{"compound": "rhombohedral trifluoride-type AlF3(10−10)/Al(001) interface", "method": "ML-r²SCAN+rVV10 with HSE06 band edges", "electron barrier height [eV]": 2.12}
{"compound": "triclinic KTm18Np3VGa2O42", "space_group": "P-1", "system": "Mg replacing Ga", "method": "ML-HSE06", "remark": "further charges may be stable; 4f levels left out", "trap level E_t − E_v (+1/0) [eV]": 0.37}
{"compound": "GaP/Ga0.125Al0.875As, (001) orientation, at the in-plane lattice constant of GaAs", "method": "ML-HSE06 with spin–orbit coupling", "remark": "this method failed a lab check", "conduction band offset ΔE_c (positive if lower in GaP) [eV]": 0.14}
{"compound": "ReCd8Mg7Si16P32", "space_group": "C2", "method": "ML-r2SCAN", "B_0 [GPa]": 81}
{"compound": "GeSi5", "space_group": "Pbam", "system": "neutral Ge vacancy, Ge-rich", "method": "ML-r2SCAN", "energy of formation [eV]": 3.85}
{"compound": "orthorhombic Ti5NbMn6", "space_group": "Immm", "method": "ML-r2SCAN", "B_0 [GPa]": 115}
{"compound": "orthorhombic Li2Ge2O5 (lithium digermanate)", "space_group": "Imm2", "method": "ML-r²SCAN+rVV10", "B_0 [GPa]": 78}
{"compound": "cubic Li3Ag", "space_group": "Fm-3m", "method": "ML-r2SCAN", "heat of formation [eV atom⁻¹]": -0.08}
{"compound": "monoclinic FeAs4 (010) surface", "space_group": "P21/c", "system": "from the bulk band edges", "method": "ML-r²SCAN+rVV10", "VBM depth below vacuum [eV]": 5.11}
{"compound": "bilayer NaInI4O12", "method": "ML-r²SCAN+rVV10", "remark": "this method failed a lab check", "work of separation W_sep [J/m2]": 0.756}
{"compound": "BaRhPt2In4", "space_group": "R-3m", "system": "neutral Pt vacancy, Pt-rich", "method": "ML-r2SCAN", "energy of formation [eV]": 1.27}
{"compound": "Ni(111) on In2O3(110) (bixbyite structure)", "method": "ML-r²SCAN+rVV10 with HSE06 band edges", "electron barrier height [eV]": -0.11}
{"compound": "AlN(0001) with a CoGa3 overlayer", "method": "ML-r2SCAN", "interfacial energy γ [J/m2]": 1.82}
{"compound": "tetragonal Ba3Y2F12", "space_group": "P4/mbm", "method": "ML-HSE06", "estimated band gap [eV]": 8.97}
{"compound": "amorphous Hf0.52P0.24La0.24OxNy (N/(N+O) = 0.31)", "method": "ML-r²SCAN+rVV10", "remark": "a learned potential made the glass", "elastic modulus (E) [GPa]": 112}
{"compound": "orthorhombic BiEr7Nb8O32", "space_group": "C222", "method": "ML-r2SCAN", "electronic part of the relative permittivity at the r²SCAN level": 4.68}
{"compound": "orthorhombic Rb2EuI4", "space_group": "Pbam", "system": "at 300 kelvin", "method": "ML-r²SCAN+rVV10", "isotopically pure κ_ph [W/(m·K)]": 0.49}
{"compound": "KGaF4", "space_group": "Pnma", "system": "interstitial Ga", "method": "ML-r²SCAN with HSE06 band edges", "remark": "further charges may be stable", "trap level E_t − E_v (+1/0) [eV]": 6.75}
{"compound": "amorphous Hf58B18Mg14Sc10 oxide", "method": "ML-r²SCAN with HSE06's shift", "remark": "a learned potential made the glass; this method failed a lab check", "estimated Tauc gap [eV]": 5.65}
{"compound": "monoclinic LaGeNbO6", "space_group": "P21/c", "method": "ML-HSE06", "estimated band gap [eV]": 5.13}
{"compound": "trigonal K2TlIrCl6", "space_group": "P-3m1", "method": "ML-r²SCAN+rVV10", "heat of formation [eV atom⁻¹]": -1.45}
{"compound": "NaNbO3/LaScO3 on LaGaO3(001)", "method": "an ML model of a dielectric-dependent hybrid with spin–orbit coupling", "remark": "this method failed a lab check", "valence band offset ΔE_v (positive if lower in LaScO3) [eV]": -0.20}
{"compound": "crystalline MoTaN2/amorphous HfSiO4", "method": "ML-r2SCAN", "remark": "a learned potential made the glass; this method failed a lab check", "effective work function (EWF) [eV]": 4.95}
{"compound": "amorphous Si42Cu39La19 oxynitride with 35% N", "method": "ML-r²SCAN+rVV10", "remark": "a learned potential made the glass", "mass density ρ_m [g/cm3]": 4.53}